Neural-network predictions for possibly hypothetical materials

* film of YTe on AlGaN2(10-10): ML-r2SCAN with HSE06 band edges (remark: this method failed a lab check) n-type Schottky barrier height 1.47 eV
* film of Hf5Ga3 on Si(110), with As segregated at the interface: ML-r2SCAN with HSE06 band edges (remark: this method failed a lab check) n-type Schottky barrier height 0.31 eV
* HfRh on BAs(110): ML-r2SCAN with HSE06 band edges (remark: this method failed a lab check) n-type Schottky barrier height 1.48 eV
* FeNi3 on 4H-SiC(000-1): ML-r2SCAN with HSE06 band edges (remark: this method failed a lab check) n-type Schottky barrier height 1.30 eV
* ScCu on AlGaN2(0001): ML-r2SCAN with HSE06 band edges (remark: this method failed a lab check) n-type Schottky barrier height 1.32 eV
* film of RhPb2 on Ge(110): ML-r2SCAN with HSE06 band edges (remark: this method failed a lab check) n-type Schottky barrier height 0.63 eV
* film of Pd on c-BN(001): ML-r2SCAN with HSE06 band edges (remark: this method failed a lab check) n-type Schottky barrier height 3.58 eV
* film of HfPt3 on InP(110): ML-r2SCAN with HSE06 band edges (remark: this method failed a lab check) n-type Schottky barrier height 0.33 eV
* film of PdZn on β-Ga2O3(001): ML-r2SCAN with HSE06 band edges (remark: this method failed a lab check) n-type Schottky barrier height 1.01 eV
* film of ZrNi on c-BN(001): ML-r2SCAN with HSE06 band edges (remark: this method failed a lab check) n-type Schottky barrier height 3.44 eV
* film of Ni3B on SiGe(110): ML-r2SCAN with HSE06 band edges (remark: this method failed a lab check) n-type Schottky barrier height 0.68 eV
* film of ZrNi2Si2 on 6H-SiC(0001): ML-r2SCAN with HSE06 band edges (remark: this method failed a lab check) n-type Schottky barrier height 1.16 eV
* film of Ti2N on Ge(110): ML-r2SCAN with HSE06 band edges (remark: this method failed a lab check) n-type Schottky barrier height 0.54 eV
* film of CaAg on GaN(10-10): ML-r2SCAN with HSE06 band edges (remark: this method failed a lab check) n-type Schottky barrier height 1.09 eV
* Ag3In on 6H-SiC(0001): ML-r2SCAN with HSE06 band edges (remark: this method failed a lab check) n-type Schottky barrier height 1.20 eV
* film of VRh on InP(110): ML-r2SCAN with HSE06 band edges (remark: this method failed a lab check) n-type Schottky barrier height 0.35 eV
* film of HfSi2 on 4H-SiC(000-1): ML-r2SCAN with HSE06 band edges (remark: this method failed a lab check) n-type Schottky barrier height 1.66 eV
* YPb3 on SiGe(001): ML-r2SCAN with HSE06 band edges (remark: this method failed a lab check) n-type Schottky barrier height 0.35 eV
* NbO on BeTe(001): ML-r2SCAN with HSE06 band edges (remark: this method failed a lab check) n-type Schottky barrier height 2.15 eV
* film of V5Si3 on diamond(100): ML-r2SCAN with HSE06 band edges (remark: this method failed a lab check) n-type Schottky barrier height 3.97 eV
* PtCoO2 on 3C-SiC(001): ML-r2SCAN with HSE06 band edges (remark: this method failed a lab check) n-type Schottky barrier height 0.35 eV
* film of Hf5Si3 on AlGaN2(10-10): ML-r2SCAN with HSE06 band edges (remark: this method failed a lab check) n-type Schottky barrier height 1.45 eV
* film of Ni3B on GaN(000-1): ML-r2SCAN with HSE06 band edges (remark: this method failed a lab check) n-type Schottky barrier height 0.70 eV
* film of Ti5Si3 on CdTe(110): ML-r2SCAN with HSE06 band edges (remark: this method failed a lab check) n-type Schottky barrier height -0.06 eV
* film of NiGe on 4H-SiC(0001): ML-r2SCAN with HSE06 band edges (remark: this method failed a lab check) n-type Schottky barrier height 1.45 eV
* NbB on O-terminated diamond(111): ML-r2SCAN with HSE06 band edges (remark: this method failed a lab check) n-type Schottky barrier height 3.35 eV
* film of Pt2Te3 on H-terminated diamond(100): ML-r2SCAN with HSE06 band edges (remark: this method failed a lab check) n-type Schottky barrier height 4.91 eV
* film of PtSi on AlN(000-1): ML-r2SCAN with HSE06 band edges (remark: this method failed a lab check) n-type Schottky barrier height 2.26 eV
* film of V4As3 on AlGaN2(0001): ML-r2SCAN with HSE06 band edges (remark: this method failed a lab check) n-type Schottky barrier height 1.48 eV
* film of Er3Si5 on 3C-SiC(110): ML-r2SCAN with HSE06 band edges (remark: this method failed a lab check; 4f levels left out) n-type Schottky barrier height 0.54 eV
* PtGa2 on AlGaSb2(110): ML-r2SCAN with HSE06 band edges (remark: this method failed a lab check) n-type Schottky barrier height 0.49 eV
* film of YRh5 on AlGaAs2(110): ML-r2SCAN with HSE06 band edges (remark: this method failed a lab check) n-type Schottky barrier height 0.87 eV